Output of a DFT surrogate for real and hypothetical materials (not simulated directly):

Task: estimate the ML-r2SCAN+rVV10 result for Sn10H9NO2Se (P-1, No. 2).
Answer: valence-band hole effective mass 0.90 m₀

Task: estimate the ML-r2SCAN+rVV10 result for NH4Br3 (I4/mcm, No. 140).
Answer: valence-band hole effective mass 1.67 m₀

Q: What does ML-r2SCAN+rVV10 give for P18H30Br2N6O8 (P-1, No. 2)?
A: The valence-band hole effective mass is 7.7 m₀.

Task: estimate the ML-DFT (r2SCAN) result for GeV2O6 (C2/c, No. 15).
Answer: valence-band hole effective mass 4.8 m₀

Task: estimate the ML-r2SCAN+rVV10 result for Rb2NbBr4Cl2 (I4/mmm, No. 139).
Answer: valence-band hole effective mass 6.5 m₀

Task: estimate the ML-r2SCAN+U+rVV10 result for RuBr2·2H2O (P-1, No. 2).
Answer: valence-band hole effective mass 6.9 m₀

Q: What does ML-r2SCAN+rVV10 give for Sb20H13Cl2As3 (P-1, No. 2)?
A: The valence-band hole effective mass is 1.01 m₀.

Task: estimate the ML-r2SCAN+rVV10 result for Zn6H13Cl3CoF2 (P21, No. 4).
Answer: valence-band hole effective mass 3.9 m₀

Task: estimate the ML-DFT (r2SCAN) result for Sr2YBiSe5 (P21, No. 4).
Answer: valence-band hole effective mass 0.73 m₀

Task: estimate the ML-r2SCAN+rVV10 result for S11H15BO2 (P-1, No. 2).
Answer: valence-band hole effective mass 9.1 m₀

Q: What does ML-r2SCAN+rVV10 give for CaV2O6 (P-3m1, No. 164)?
A: The valence-band hole effective mass is 2.76 m₀.

Q: What does ML-r2SCAN+U give for CuCrTaO6 (P42nm, No. 102)?
A: The valence-band hole effective mass is 2.54 m₀.

Task: estimate the ML-r2SCAN+rVV10 result for LiInCl4 (I-4, No. 82).
Answer: valence-band hole effective mass 4.7 m₀

Task: estimate the ML-r2SCAN+rVV10 result for RbSnCrCl6 (P-31c, No. 163).
Answer: valence-band hole effective mass 13.2 m₀

Task: estimate the ML-r2SCAN+rVV10 result for LiRb5Cl6 (C2/m).
Answer: valence-band hole effective mass 5.6 m₀

Q: What does ML-r2SCAN+rVV10 give for Ag2Pb3Br8 (C2/m, No. 12)?
A: The valence-band hole effective mass is 1.75 m₀.